Surrogate-model predictions for known or invented materials (not calculations).

Calculations on the (001) face of Ca3CoFeO6 in C2/c with an ML model of the study of adsorption in HSE06+D4 (starting from r²SCAN's structures) yield an adsorption energy of H2O by HSE06+D4 of -1.18 eV.
Calculations on LiGaO2(100) (β-NaFeO2 structure) with a Cr(110) overlayer with ML-r²SCAN+rVV10 with HSE06 band edges yield an electron barrier of 1.10 eV.
Calculations on C11H11TaO4 in P-1 with ML-DFT-HSE06 yield an estimated band gap of 3.70 eV.
With ML-DFT-r2SCAN, we obtain for amorphous 35Bi2O3-60.1SiO2-4.9Nb2O5 (mol%) (remark: a learned potential made the glass) a static dielectric constant of 15.5.
Calculations on SrCa(HPO4)2 in P21/c with ML-DFT-r2SCAN yield a mean electron effective mass of 0.50 electron masses.
Calculations on a cubic FeCo(110) contact on cubic CaF2(111) with ML-r²SCAN+rVV10 with HSE06 band edges (remark: this method failed a lab check) yield an electron barrier of 3.41 eV.
With ML-DFT-r2SCAN, we obtain for the (102) surface of Fe5Co in P4/mmm a work function of 4.33 eV.
With ML-r²SCAN+rVV10 with HSE06 band edges, we obtain for F-43m ZnTe(100) on I4/mmm Ba2ZrO4(001) a valence offset (film less substrate) of 2.26 eV.
Calculations on the (0001) face of CuNi3Al4 in R-3m with ML-DFT-r2SCAN yield a surface energy of 1.74 J/m².
Calculations on the (116) face of Mg2PdIn2 in I4/mmm with ML-DFT-r2SCAN yield a surface energy of 0.71 J/m².
Calculations on the interface of In0.375Al0.0625Ga0.5625As with InP grown on InP0.8125Sb0.1875(001) with ML-HSE06 + SOC (remark: this method failed a lab check) yield a hole barrier from the first layer into the second of 0.45 eV.
With ML-r²SCAN with HSE06 band edges, we obtain for a RhSn2/O-terminated diamond(110) Schottky junction (remark: this method failed a lab check) an electron barrier of 3.82 eV.
With ML-r²SCAN+rVV10, we obtain for ScCuSeS in P3m1 a bulk modulus of 86 GPa.
Calculations on the interface of In0.125Al0.25Ga0.625N with In0.0625Al0.9375N grown on AlN(0001) with ML-HSE06 + SOC (remark: this method failed a lab check) yield an electron barrier from the first layer into the second of 1.13 eV.
Calculations on the (110) surface of Cu2ZnGeO4 in I-42d with ML-DFT-r2SCAN yield an ionization potential of 5.24 eV.
Calculations on Mn2V6Cr2O15 in P-43m (at T = 300 K) with ML-r²SCAN+U yield an isotopically pure lattice thermal conductivity of 9.8 W/(m K).